Predictions of a model fitted to DFT (not calculations).

Compound; Symmetry; Case; Functional; Result
LiV5C6; C2/m; (131) facet; ML-r2SCAN; H adsorption energy (r2SCAN) -0.5 eV
Zr2GeC; P6_3/mmc; (0001) facet; an ML model of the study of adsorption in HSE06 (starting from r2SCAN's structures); H adsorption energy (HSE06) -1.6 eV
ScRhAgIn; F-43m; (331) facet; ML-RPBE; ΔE_CO* (RPBE) -1.4 eV
UZr2N3; C2/m; (10-1) surface; ML-RPBE; RPBE adsorption energy of N -0.8 eV